Crystal & Space group & Functional & Shear modulus [GPa] \\
\hline
Ti2TaO2N & Pmm2 & ML-r2SCAN & 164 \\
NaTlBe2F6 & C2/c, no. 15 & ML-r2SCAN & 16 \\
Ag5In2 & Cccm, no. 66 & ML-r2SCAN & 23 \\
Y3Mg3Ti2Co2 & Pm-3m, no. 221 & ML-r2SCAN & 31 \\
C8H12Cl2O4 & P21/c & ML-r2SCAN+U+rVV10 & 7 \\
Ta7Mo5 & Cmmm & ML-r2SCAN & 70 \\
Hf2Zn3Ga3 & Pmmm, no. 47 & ML-r2SCAN & 77 \\
Mn2SnSiO6 & C2/c, no. 15 & ML-r2SCAN & 52 \\